# Values estimated by a neural network for possibly hypothetical materials (not simulated directly)

Crystal; Symmetry; System; Functional; Remark; Result
Ca₃SnO(110)/RbPrSe₂(101̄1) junction; -; -; ML-r²SCAN+rVV10 with HSE06 band edges; 4f levels left out; valence band offset ΔE_v (positive if lower in RbPrSe₂) 2.96 eV
Ga8Se3S9; Imm2; -; ML-r2SCAN; -; bulk elastic modulus 36.1 GPa
Cu₂Al₂SeS₃; C2; point defect N_S, in the growth regime where the defect forms most readily; ML-r²SCAN with HSE06 band edges; further charges may be stable; formation energy with the Fermi level at midgap 1.38 eV
Ta₂CS; P6₃/mmc; -; ML-r2SCAN; -; bare plasma frequency ω_pl 5.21 eV